Surrogate-model predictions

ML-DFT (r2SCAN) gives vacancy-mediated tantalum diffusion on the carbon sublattice in 3C-SiC (charge state -2) a migration barrier of 4.59 eV.
ML-estimated hybrid DFT (HSE06) predicts that a defect pair of a native oxygen interstitial and a beryllium dopant on a gallium site in β-Ga2O3 (remark: shallow levels aren't counted) has a transition level below conduction band (0/-1) of 1.96 eV.